Machine-learning estimates, not calculations

One Cl atom in place of a host O atom paired with Te at a site normally held by O at nearest-neighbour distance in monoclinic ZrO2 was studied in surrogate HSE06 (remark: shallow levels aren't counted), where its transition level above valence band (0/-1) equals 4.84 eV.

The nearest-neighbour configuration of an extra Mn atom between lattice sites and the Sn-on-Si substitution in β-Si3N4 was studied in ML-predicted HSE06 (remark: shallow levels aren't counted), where its E(-1/-2) − E_VBM equals 4.72 eV.

The Co interstitial as a nearest neighbour of one Pt atom in place of a host Si atom in 4H-SiC (space group P63mc) was studied in surrogate HSE06 (remark: shallow levels aren't counted), where its ε(-1/-2) − E_V equals 2.84 eV.

N on O's site next to interstitial vanadium (V, which isn't a vacancy) in monoclinic HfO2 (space group P21/c) was studied in estimated HSE06 hybrid DFT (remark: shallow levels aren't counted), where its ε(+1/+2) − Ev equals 3.03 eV.

The nearest-neighbour pair of Fe at a site normally held by Hf and the Zn_Zr substitutional defect in Hf0.5Zr0.5O2 in hafnia's polar orthorhombic form, with Hf and Zr in alternate (001) planes was studied in ML-predicted HSE06 (remark: shallow levels aren't counted), where its ε(0/-1) above the valence band maximum equals 1.11 eV.

An extra Na atom between lattice sites directly beside a single Bi atom replacing Si in silicon was studied in ML-HSE06 (remark: shallow levels aren't counted), where its ε(+2/+1) above the valence band maximum equals 0.78 eV.

Within ML-HSE06, Na on Al's site next to interstitial O in α-Al2O3 (remark: shallow levels aren't counted) is found to have a +2/+1 charge-state transition energy above the VBM of 0.4 eV.